Properties predicted by machine learning for materials that may not exist

Ni3Pt13Cu2 (space group Cmmm) was studied in ML-DFT-r2SCAN, where its predicted band gap with spin-orbit coupling equals 0.00 eV.
Within ML-DFT-HSE06, Ti16H10O5 (space group Pc) is found to have a predicted band gap with spin-orbit coupling of 0.06 eV.
monoclinic BaYTaO5 (space group #15) was studied in ML-DFT-HSE06, where its predicted band gap with spin-orbit coupling equals 4.95 eV.
tetragonal Al2Ir3Sn (space group #123) was studied in ML-DFT-r2SCAN, where its predicted band gap with spin-orbit coupling equals 0.00 eV.
Mg2Ir2O7 (space group Cm) was studied in ML-DFT-HSE06, where its predicted band gap with spin-orbit coupling equals 0.47 eV.
Within ML-DFT-HSE06, triclinic C13H9As3O6S2 (space group #2) is found to have a predicted band gap with spin-orbit coupling of 2.92 eV.
monoclinic Al3Cr6BO24 (space group #14) was studied in ML-r2SCAN+U, where its predicted band gap with spin-orbit coupling equals 2.46 eV.
tetragonal TiGe2N4 (space group #91) was studied in ML-DFT-HSE06, where its predicted band gap with spin-orbit coupling equals 1.87 eV.
Within ML-DFT-HSE06, monoclinic Li2AgEuF8 (space group #6) is found to have a predicted band gap with spin-orbit coupling of 2.27 eV.
Within ML-DFT-r2SCAN, hexagonal Sc3Ti3VTe2 (space group #189) is found to have a predicted band gap with spin-orbit coupling of 0.00 eV.
Within ML-DFT-HSE06, orthorhombic FrK2H3 (space group #71) is found to have a predicted band gap with spin-orbit coupling of 3.34 eV.
KLiCa2O3 (space group P2/c) was studied in ML-DFT-HSE06, where its predicted band gap with spin-orbit coupling equals 5.21 eV.